Machine-learning estimates, not calculations

* P6422 TaSi2(0001) on P-3m1 PtSe2(0001): estimated r2SCAN+rVV10 work of interfacial separation 1.1 J m⁻²
* perovskite Ti3AlN(100)/cubic Si(100): estimated r2SCAN+rVV10 (remark: this method failed a lab check: work of separation) work of interfacial separation 2.48 J m⁻²
* hexagonal Mo2GaC(0001)/D019 Ti3Al(0001): estimated r2SCAN+rVV10 work of interfacial separation 4.94 J m⁻²
* tetragonal FePt(101)/cubic CdSe(110): estimated r2SCAN+rVV10 (remark: this method failed a lab check: work of separation) work of interfacial separation 1.3 J m⁻²
* hexagonal Pm(0001)/hexagonal MoSe2(0001): estimated r2SCAN+rVV10 (remark: this method failed a lab check: work of separation) work of interfacial separation 1.39 J m⁻²
* 1:2 ordered perovskite Ba3MgNb2O9(11-20)/cubic InP(110): estimated r2SCAN+rVV10 work of interfacial separation 0.89 J m⁻²
* CrB-structured TaB(101)/Ga(010) interface: estimated r2SCAN+rVV10 (remark: this method has passed no lab check, and failed one on pairs that react) work of separation (WoS) 2.85 J m⁻²
* S-terminated 211 MAX-structured Ti2SC(0001)/TiN(001) interface: estimated r2SCAN+rVV10 (remark: this method has passed no lab check, and failed one on pairs that react) work of separation (WoS) 1.58 J m⁻²
* tetragonal Zr9S2(001)/tetragonal BaHI(001): estimated r2SCAN+rVV10 (remark: this method failed a lab check: work of separation) work of interfacial separation 0.59 J m⁻²
* monoclinic As2Se3(010)/matlockite-type PbBrF(001): estimated r2SCAN+rVV10 work of interfacial separation 0.24 J m⁻²
* Aem2 Bi2TeO5(100) on I-42m Cu2WS4(001): estimated r2SCAN+rVV10 work of interfacial separation 0.28 J m⁻²
* cubic YPt3(100)/hexagonal Co(10-11): estimated r2SCAN+rVV10 work of interfacial separation 3.86 J m⁻²
* B2 HoHg(110)/β-Mg2Si(110): estimated r2SCAN+rVV10 (remark: this method failed a lab check: work of separation) work of interfacial separation 1.79 J m⁻²
* Pnma Ni2Si(001) on F-43m AlSb(110): estimated r2SCAN+rVV10 (remark: this method failed a lab check: work of separation) work of interfacial separation 2.13 J m⁻²
* cubic CoSi2(111)/hexagonal Ta2AlC(0001): estimated r2SCAN+rVV10 work of interfacial separation 4.5 J m⁻²
* tetragonal CdSnAs2(101)/orthorhombic SnS(100): estimated r2SCAN+rVV10 work of interfacial separation 0.28 J m⁻²
* cubic AcH2(111)/orthorhombic Pt3Ge2(001): estimated r2SCAN+rVV10 work of interfacial separation 1.89 J m⁻²
* orthorhombic Bi2GeO5(100)/orthorhombic BaMgF4(010): estimated r2SCAN+rVV10 work of interfacial separation 0.72 J m⁻²
* pyrite-type PdAs2(110)/monoclinic Pt6Si5(001): estimated r2SCAN+rVV10 work of interfacial separation 2.16 J m⁻²
* cubic GaSb(110)/cubic InP(100): estimated r2SCAN+rVV10 work of interfacial separation 1.09 J m⁻²
* cubic Mo3Si(100)/cubic LaSe(100): estimated r2SCAN+rVV10 work of interfacial separation 1.98 J m⁻²
* cubic Nb3Sn(110)/orthorhombic ZrPtGe(100): estimated r2SCAN+rVV10 work of interfacial separation 4.19 J m⁻²
* Fm-3m Ca(100) on I4/mmm Sr2TiO4(110): estimated r2SCAN+rVV10 (remark: this method failed a lab check: work of separation) work of interfacial separation 1.15 J m⁻²
* cubic LaMg(100)/cubic LaH2(110): estimated r2SCAN+rVV10 work of interfacial separation 1.4 J m⁻²
* orthorhombic SrHfO3(010)/spinel ZnRh2O4(110): estimated r2SCAN+rVV10 work of interfacial separation 1.92 J m⁻²
* cubic Ni3Ge(110)/cubic ScS(100): estimated r2SCAN+rVV10 work of interfacial separation 2.57 J m⁻²
* Im-3m Mo(100) on P6/mmm LaGa2(10-11): estimated r2SCAN+rVV10 work of interfacial separation 3.1 J m⁻²
* L-Mg2NF(001)/cubic PbSe(100): estimated r2SCAN+rVV10 work of interfacial separation 1.11 J m⁻²
* F-43m NbFeSb(110) on P-62m SrP(10-10): estimated r2SCAN+rVV10 work of interfacial separation 2.12 J m⁻²
* hexagonal Sr(0001)/hexagonal NiSb(10-11): estimated r2SCAN+rVV10 work of interfacial separation 2.02 J m⁻²
* hexagonal NiAs(10-10)/cubic ZrO2(110): estimated r2SCAN+rVV10 (remark: this method failed a lab check: work of separation) work of interfacial separation 1.02 J m⁻²
* orthorhombic AlO2H(100)/cubic PbF2(111): estimated r2SCAN+rVV10 work of interfacial separation 0.65 J m⁻²